# Properties predicted by machine learning

ML-r²SCAN+rVV10 with HSE06 band edges gives cubic ThN(100) deposited on cubic CaSe(100) (remark: this method failed a lab check) an n-type Schottky barrier of 0.14 eV.